Machine-learning estimates, not calculations

{"compound": "polar orthorhombic HfO2", "system": "Lu on Hf's site next to Ta on Hf's site", "method": "surrogate HSE06", "remark": "shallow levels aren't counted", "E(+1/0) − E_VBM [eV]": 0.42}
{"compound": "4H-SiC", "system": "complex of Au in place of one Si atom and a Co atom at an interstitial site", "method": "ML-HSE06", "remark": "shallow levels aren't counted", "0/-1 level, VBM-referenced [eV]": 1.69}